Estimates only: a machine-learned model predicted what each named method would give, and no value below is a calculation or measurement. Some random noise has been added.

With exchange and correlation described by surrogate r²SCAN, the segregation energy (final minus initial energy as the dopant leaves the semiconductor interior for the best interface site) for an interstitial oxygen atom placed at the zirconium monogermanide-on-germanium (001) interface (remark: an idealized interface) is about -2.3 eV.
Using surrogate r²SCAN, we find that the dopant segregation energy for one gallium atom in place of a host Si atom at the silicon (001) face beneath a layer of erbium arsenide (remark: an idealized interface) is -1.1 eV.
If surrogate r²SCAN is used for a single cobalt interstitial placed at the Pd3Pb-on-SiGe (001) interface (remark: an idealized interface), the resulting segregation energy per atom (most stable interface position minus a position inside the semiconductor) is -1.9 eV.
Note on nitrogen on a host lattice site in the interfacial region of rhenium (hcp)/SiGe (001) (remark: an idealized interface): dopant segregation energy (positive if the dopant prefers the semiconductor interior to every interface site) with surrogate r²SCAN is about -2.5 eV.
Note that the surrogate r²SCAN segregation energy (negative when the best interface site is more stable than a site inside the semiconductor) for an interstitial oxygen atom at the interface of indium on SiGe (001) (remark: an idealized interface) is -0.7 eV.
Here the segregation energy (best interface site versus semiconductor bulk, negative values favour pile-up) for the calcium/silicon (001) interface with gold at an interstitial site (remark: an idealized interface) is given by surrogate r²SCAN as -4.3 eV.
The surrogate r²SCAN prediction for the segregation energy (best interface site versus semiconductor bulk, negative values favour pile-up) of the Be_Si substitutional defect in the interfacial region of molybdenum (bcc)/SiGe (110) (remark: an idealized interface) is -1.1 eV.
Property: segregation energy per dopant atom; system: the Co_i defect where dimolybdenum carbide (ζ-Fe2N type) meets silicon (110) (remark: an idealized interface); surrogate r²SCAN value: -1.83 eV.
In the case of zinc occupying one Si site at the YIr/silicon (001) interface (remark: an idealized interface), the interfacial segregation energy (energy at the preferred interface site, taking the semiconductor interior as zero) from surrogate r²SCAN is -1.9 eV.
Checked the surrogate r²SCAN segregation energy for the niobium digermanide/germanium (110) interface with the Na_i defect (remark: an idealized interface) and got -2.09 eV.
Here the segregation energy per atom (most stable interface position minus a position inside the semiconductor) for the amorphous TaYO4/silicon (001) heterointerface hosting an interstitial lithium atom (remark: an idealized interface; a learned potential made the glass) is given by surrogate r²SCAN as about -2.2 eV.
